Machine-learning estimates, not calculations

| crystal | theory | remark | work per unit area to separate the interface into two free surfaces [J m-2] |
|---|---|---|---|
| I4_1/amd Sn (100)/Im-3m Mo (100) stack | surrogate r2SCAN+rVV10 | - | 3.8 |
| P6_3/mmc Os (0001)/P6_3/mmc PdTe (0001) stack | surrogate r2SCAN+rVV10 | - | 3.17 |
| Fm-3m Co2MnGa (100)/Pbca ZnSb (100) stack | surrogate r2SCAN+rVV10 | this method failed a lab check: work of separation | 2.46 |
| Pa-3 CuS2 (100)/Fm-3m Ir (111) stack | surrogate r2SCAN+rVV10 | - | 2.09 |
| P4/mmm CuAu(110) on Pnma SrZnO2(101) | surrogate r2SCAN+rVV10 | this method failed a lab check: work of separation | 1.22 |
| Fm-3m Al (100)/Pm-3m MgAg (111) stack | surrogate r2SCAN+rVV10 | - | 1.93 |
| Cc Ga2Se3 (010)/Cmcm AgCuS (010) stack | surrogate r2SCAN+rVV10 | - | 0.56 |
| Pm-3m Pd3Sn (111)/I4/mcm Ta5Si3 (101) stack | surrogate r2SCAN+rVV10 | - | 3.5 |